| formula | symmetry | method | density of states at the Fermi level with spin-orbit coupling [per eV per atom] |
|---|---|---|---|
| AlCr₃Ir₃Mn₃Ni₂ | Amm2, #38 | ML-r2SCAN meta-GGA | 0.509 |
| Au₂CuGeS₄ | I222, #23 | ML-r²SCAN+rVV10 | 0.559 |